Estimated by a model fitted to DFT

## Rh(100) deposited on IrSi(011)
ML-estimated r2SCAN+rVV10 results
ideal work of separation (W_sep): 4.22 J/m^2

## P4/mmm NbIr(101) on Aea2 Si2CN4(100)
ML-estimated r2SCAN+rVV10 results
remark: this method failed a lab check: work of separation
ideal work of separation (W_sep): 2.16 J/m^2

## I4/mcm Ni2B(211) on Pm-3m HoHg(110)
ML-estimated r2SCAN+rVV10 results
ideal work of separation (W_sep): 3.2 J/m^2

## MnPt(001) deposited on cubic C(100)
ML-estimated r2SCAN+rVV10 results
remark: this method failed a lab check: work of separation
ideal work of separation (W_sep): 5.15 J/m^2

## Fm-3m LaH2(111) on Pmn21 AgCd2GaS4(100)
ML-estimated r2SCAN+rVV10 results
remark: this method failed a lab check: work of separation
ideal work of separation (W_sep): 1.57 J/m^2

## KBr(100) deposited on K2Se3(110)
ML-estimated r2SCAN+rVV10 results
ideal work of separation (W_sep): 0.19 J/m^2

## Pm-3m NdZn(100) on Fm-3m PbSe(111)
ML-estimated r2SCAN+rVV10 results
remark: this method failed a lab check: work of separation
ideal work of separation (W_sep): 1.95 J/m^2

## Hf2Si(101) deposited on Ta2Te3(20-1)
ML-estimated r2SCAN+rVV10 results
ideal work of separation (W_sep): 1.36 J/m^2